# Predictions of a model fitted to DFT for materials that may not exist

Se-Ge-Si glass (21 at.% Ge and 8 at.% Si, balance Se) by an ML model of a learned potential → density 3.7 g/cm³
LaSbIrO$_{6}$ in P$\bar{3}$1c by ML-r2SCAN+U → electron effective mass 9 electron masses
Nb$_{4}$AuC$_{2}$S in P$\bar{6}$m2 by ML-r2SCAN+rVV10 → bulk modulus 211 GPa
ZrSe$_{2}$S$_{6}$ in C2/m by ML-HSE06 → estimated band gap 1.5 eV
Y$_{3}$Ru$_{4}$Si$_{12}$ in Cmce by ML-PBEsol → phonon-limited resistivity at 300 K 108 μΩ cm
Fe-B-Zr glass (21 at.% B and 5 at.% Zr, balance Fe) by ML-r²SCAN (remark: a learned potential made the glass) → formation energy 0.0 eV/atom
Y3Mg3In3BN9 in C2/c, interstitial N by ML-HSE06 (remark: further charges may be stable) → transition level above valence band (+1/0) 1.0 eV
Ba$_{3}$GdScS$_{6}$ in R$\bar{3}$c, Si substituting for Gd by an ML model of the study of a defect (r2SCAN+rVV10, against HSE06's band edges, with one trapped carrier's self-interaction removed) (remark: further charges may be stable) → defect's formation energy in mid-gap, under the growth that favours it 1.0 eV